Estimates, from a fitted model

For each compound: ML-estimated band gap [eV]; ML-estimated Young's modulus [GPa]; ML-estimated Debye temperature [K]
Mn0.97Cu0.03SbSe2I: 1.4, 35, 165
Cd₆SnPb₂Se₁₁: 1.5, 37, 165
La3SiNaS7: 3.0, 77, 295
LiGaCd₂S₄: 3.2, 52, 271
BaP₂SeO₈: 5.2, 60, 318
KLiCuGe₄O₁₀: 3.2, 77, 384
Tm₂ZnSe₄: 1.9, 67, 223
Tl₄SnBr₆: 2.6, 21, 114
K₃LaCl₆: 6.4, 21, 195
Na₅Te₃FO₅: 2.9, 47, 264
Ba2MgAg2(SeO)2: 2.0, 90, 249
Ga₀.₀₄Al₀.₉₆N: 5.9, 310, 933
Al0.3Ga0.7P: 2.4, 130, 457
SrCeHgS₃: 2.2, 65, 227
Ga₀.₈₅In₀.₁₅P: 2.2, 120, 412
Mg4SnWN6: 2.8, 170, 507